Estimated by a model fitted to DFT

ZrO2 (P21/c), Ge migration by the interstitial mechanism, monoclinic, charge +2 / ML-estimated r²SCAN / migration barrier: 2.87 eV
GeO2 (P42/mnm), Se migration by the interstitial mechanism, rutile, charge 0 / ML-predicted r²SCAN / migration barrier: 0.88 eV
ZnSe (F-43m), Ta migration by the interstitial mechanism, zinc-blende, charge +3 / estimated r²SCAN / migration barrier: 1.32 eV
rock-salt ZrN (Fm3̄m, #225), diffusion of N-site K via N vacancies / surrogate r²SCAN / migration barrier: 3.42 eV
TiC (Fm-3m), Zr migration by the vacancy mechanism, rock-salt, on Ti's site, paired with a vacancy of Ti / surrogate r²SCAN / migration barrier: 5.09 eV
Al2O3 (R-3c), I migration by the vacancy mechanism, corundum, on O's site, paired with a vacancy of O, charge +3 / ML-r²SCAN / migration barrier: 2.92 eV
β-Si₃N₄ (P6₃/m, #176), Crᵢ diffusion, +3 charge state / ML-estimated r²SCAN / migration barrier: 0.61 eV
ordered ferroelectric Hf₀.₅Zr₀.₅O₂ (Pc, #7), Nᵢ diffusion, +5 charge state / ML-estimated r²SCAN / migration barrier: 1.19 eV